Machine-learning estimates (not simulated directly):

1. TiFeNiGe (F-43m): ML-r2SCAN meta-GGA bare plasma frequency ωpl 2.36 eV
2. Mg2CdZn2Be3Te8 (P-4): ML-r²SCAN+rVV10 bulk elastic modulus 49.8 GPa
3. Lu4HfO8 (Cmc2_1): ML-r²SCAN0 formation enthalpy -3.85 eV per atom
4. CaMg2TeSe3 (P312): ML-r2SCAN meta-GGA directionally averaged lattice thermal conductivity κl at 300 K for a monoisotopic composition (Peierls–Boltzmann equation, r2SCAN) 2.57 W/(m·K)
5. NaLiPdF5 (C2/c): ML-r2SCAN meta-GGA effective mass of electrons 3.0 m_0
6. GdLu6ScGe8O28 (P2/c): ML-DFT (PBEsol) shear modulus G 54 GPa
7. Pb2GeTiO6 (I4mm), Pb migration by the vacancy mechanism, charge: 2, path: the easiest: ML-HSE06 on a learned potential's paths migration energy barrier 2.80 eV
8. amorphous lanthanum-copper alloy (68 at.% La and 32 at.% Cu): ML-r2SCAN meta-GGA (remark: a learned potential made the glass) E_form -0.05 eV per atom
9. hafnium fluoride (I4_1/amd): ML-HSE06 hybrid DFT predicted energy band gap 8.92 eV
10. Sc3CoC4 contact on beryllium telluride (110): ML-r2SCAN meta-GGA specific interfacial energy -0.09 J m⁻²
11. CaMnGeO5 (C2/c): ML-r2SCAN meta-GGA high-frequency dielectric constant ε∞ (r2SCAN) 5.01
12. TiHf on amorphous HfO2: ML-r2SCAN meta-GGA (remark: a learned potential made the glass) unrelaxed work of separation 4.12 J m⁻²
13. Hf3Sn (Pm-3m): ML-r2SCAN meta-GGA shear modulus G 52 GPa
14. As dissolved in Pt at 600 K: ML-r2SCAN meta-GGA Gibbs energy of GB segregation -0.71 eV
15. amorphous germanium-arsenic-tellurium-selenium (26 at.% Ge, 25 at.% As, 36 at.% Te and 13 at.% Se): ML-r²SCAN with HSE06's shift (remark: a learned potential made the glass; this method failed a lab check) predicted Tauc-plot optical bandgap 0.71 eV
16. lithium chloride (P6_3/mmc), (0001) face: ML-r2SCAN meta-GGA ionisation energy 7.84 eV